Calculated results with some random noise added

With approximate HSE06, we obtain for the Al_Ga-Fe_Ga pair in β-Ga2O3 a binding energy (positive if they attract) (Al_Ga(0) + Fe_Ga(0) → Al_Ga–Fe_Ga(0)) of 0.03 eV.
With approximate HSE06, we obtain for a single La atom replacing Zr as a nearest neighbour of Ti substituting for Hf in Hf0.5Zr0.5O2 in hafnia's polar orthorhombic form, with Hf and Zr in alternate (001) planes (remark: the host may rearrange around La_Zr–Ti_Hf(+1); the host may rearrange around La_Zr(+2); the host may rearrange around Ti_Hf(+2)) a binding energy when E_F lies at the host's own trapped hole's level of -0.07 eV.
Calculations on Ta on Zr's site in monoclinic ZrO2 with approximate HSE06 yield a ε(+1/0) above the valence band maximum of 4.17 eV.
Calculations on substitutional N on the C site in the first coordination shell of the Ge-on-C substitution in diamond (C) with approximate HSE06 yield a binding energy (positive if they attract) (Ge_C(0) + N_C(+1) → Ge_C–N_C(+1)) of 1.12 eV.
With approximate HSE06, we obtain for a complex of a Ga_Si substitution and Sn replacing a Si atom in quartz (SiO2) in P3221 (remark: the host may rearrange around Ga_Si–Sn_Si(+1)) an association energy for Ga_Si(+1) + Sn_Si(0) → Ga_Si–Sn_Si(+1) of 0.23 eV.
With approximate HSE06, we obtain for substitutional C on the O sublattice diffusing with a O vacancy in charge state -2 in ZrSiO4 (zircon-type) a migration barrier (in all three dimensions) of 4.04 eV.
Calculations on one C atom in place of a host S atom next to C on the S sublattice in bulk 2H-WS2 with approximate HSE06 yield a Fermi-level-dependent binding energy at the valence band's top of 1.15 eV.
With approximate HSE06, we obtain for O at a site normally held by N with the F-on-N substitution as its nearest neighbour in alpha-GaN a binding energy of the complex formed via F_N(+2) + O_N(+1) → F_N–O_N(+3) of -1.47 eV.
Calculations on C substituting for O paired with a S atom occupying an O site in monoclinic HfO2 with approximate HSE06 (remark: C_O–S_O(+4) may not be converged; a level of C_O–S_O may be missing) yield a binding energy for C_O(+4) + S_O(0) → C_O–S_O(+4) of 1.4 eV.
With approximate HSE06, we obtain for Be on Si's site next to interstitial F in 4H-SiC in P63mc (remark: the host may rearrange around Be_Si–F_i(+1); Be_Si–F_i can rearrange into a lower defect) an energy released by the reaction Be_Si(0) + F_i(+1) → Be_Si–F_i(+1) of 2.58 eV.
With approximate HSE06, we obtain for interstitial chlorine beside sulfur at a silicon site in c-Si a defect-pair binding energy for S_Si(0) + Cl_i(0) → S_Si–Cl_i(0) of 2.17 eV.
With approximate HSE06, we obtain for Si on the As site beside B in place of one Ga atom in zinc-blende GaAs (remark: B_Ga–Si_As(-1) can rearrange into a lower defect) a binding energy for B_Ga(0) + Si_As(-1) → B_Ga–Si_As(-1) of 0.28 eV.
With approximate HSE06, we obtain for a vacancy on the In site beside N on the P site in zinc-blende InP (remark: N_P–v_In(+3) can rearrange into a lower defect; the host may rearrange around N_P–v_In(+3); N_P–v_In(+1) can rearrange into a lower defect; the host may rearrange around N_P–v_In(+1); N_P–v_In can rearrange into a lower defect) a transition level for +3/+1 relative to the VBM of 0.83 eV.
With approximate HSE06, we obtain for the Ca_Y-V_Y pair in cubic Y2O3 in Ia-3 (remark: the host may rearrange around Ca_Y–v_Y(+1); the host may rearrange around v_Y(+2); a lower state of v_Y(+2) may be missing) a complex binding energy for total charge +1 of 0.61 eV.
Calculations on the F_O-V_O pair in sinoite (Si2N2O) with approximate HSE06 yield an energy gain upon F_O(+1) + v_O(0) → F_O–v_O(+1) of 0.11 eV.
With approximate HSE06, we obtain for the V_Ge defect as a nearest neighbour of one Li atom in an interstitial position in diamond-cubic Ge in Fd-3m (remark: the atom fills the vacancy) a 0/-1 level, VBM-referenced of -0.02 eV.